compound	space group	case	theory	remark	result
film of C2/m CoGe(100) on Pbam CaTiO₃(001)	-	-	ML-r2SCAN+rVV10	this method failed a lab check	ideal work of separation 1.21 J m⁻²
In0.625Al0.375As/In0.9375Ga0.0625P on InP(001)	-	-	ML-HSE06+SOC	this method failed a lab check	conduction band step from In₀.₆₂₅Al₀.₃₇₅As to In₀.₉₃₇₅Ga₀.₀₆₂₅P -0.05 eV
HgGa₄P₄Se	#160	Li-for-Hg substitution (Li_Hg)	ML-r2SCAN with HSE06 band edges	further charges may be stable	acceptor level (0/-1) above Ev 0.03 eV
Cs₂PbSe₂	#14	-	ML-DFT-r2SCAN	-	clamped-ion permittivity ε∞ computed with the r2SCAN functional 4.64
junction between SiGe (Ge fraction 0.84375) and ZnSeTe (Te fraction 0.1875) grown on In₀.₈₂Al₀.₁₈As(001)	-	-	ML-HSE06+SOC	this method failed a lab check	conduction band step from Si₀.₁₅₆₂₅Ge₀.₈₄₃₇₅ to ZnSe₀.₈₁₂₅Te₀.₁₈₇₅ 0.45 eV
α-Be₃N₂	-	-	ML-DFT-r2SCAN	-	optical permittivity ε_opt 4.39
Pm3̄m LaPd₃(111)/Fm3̄m ZrO₂(111) stack	-	-	ML-r2SCAN+rVV10 with HSE06 band edges	this method failed a lab check	electron Schottky barrier 1.13 eV
Ba26TmO26N	Fm-3m	(110) surface	ML-DFT-PBEsol	-	γ_surf 0.48 J m⁻²
Ba₂IrCu	#160	-	ML-DFT-r2SCAN	-	incompressibility 22.2 GPa
In₂O₃(0001) (corundum structure) with a NiAl(110) overlayer	-	-	ML-r2SCAN+rVV10 with HSE06 band edges	-	electron Schottky barrier -0.61 eV
Na₃TaNp₂N₆	#12	-	ML-DFT-r2SCAN	-	electron effective mass m* 2.55 m_0
Ti₂H₅KN₃O₄PS	#2	neutral vacancy on the N sublattice (V_N), nitrogen-rich environment	ML-r2SCAN+rVV10	-	E_form 3.19 eV
AlP(110) covered by TaB₂	-	-	ML-DFT-r2SCAN	-	interface energy E_int 1.24 J m⁻²
Sr0.5Ca0.5SnO3/Ba0.5Sr0.5TiO3 on Sr0.5Ca0.5ZrO3(001)	-	-	an ML model of a dielectric-dependent hybrid+SOC	this method failed a lab check	conduction band step from Sr₀.₅Ca₀.₅SnO₃ to Ba₀.₅Sr₀.₅TiO₃ -0.22 eV
junction between β-Al₀.₂₅In₀.₂₅Ga₁.₅O₃ and β-Al₁.₂₅In₀.₅Ga₀.₂₅O₃ grown on β-In₀.₂₅Ga₁.₇₅O₃(2̄01)	-	-	an ML model of a dielectric-dependent hybrid+SOC	this method failed a lab check	conduction band step from β-Al₀.₂₅In₀.₂₅Ga₁.₅O₃ to β-Al₁.₂₅In₀.₅Ga₀.₂₅O₃ 0.57 eV
Cs3YSb2	Ibam	-	ML-r2SCAN+rVV10	-	incompressibility 14.4 GPa
R-3m CaCN2(11-20) on Fd-3m Si(100), fit 3	-	-	ML-r2SCAN+rVV10 with HSE06 band edges	-	valence band step from Si to CaCN₂ -2.44 eV
Ag5Zn	R32	-	ML-DFT-r2SCAN	-	estimated electronic band gap 0.00 eV
CuInSeS	Cc	N on S's site	ML-DFT-HSE06	further charges may be stable	donor level (+1/0) above Ev 0.01 eV
Ca₃P₂O₈	#26	-	ML-DFT-HSE06	-	estimated electronic band gap 7.03 eV
film of P4/mmm Ba₂Nb₅O₉(001) on I4/mmm MoSi₂(001)	-	-	ML-r2SCAN+rVV10	this method failed a lab check	ideal work of separation 1.53 J m⁻²
amorphous Si86N14 at 2.411 g/cm³	-	-	ML-r2SCAN+rVV10	a learned potential made the glass	tensile modulus 128 GPa
K₃SmAs₂S₈	#15	(010) face, from the bulk band edges	ML-DFT-HSE06	4f levels left out	ionization energy 5.19 eV
amorphous Si0.8Al0.2S1.9 on 4H-SiC	-	-	ML-r2SCAN with hybrid band edges	a learned potential made the glass; this method failed a lab check	conduction-edge offset (Si₀.₈Al₀.₂S₁.₉ minus 4H-SiC) 1.64 eV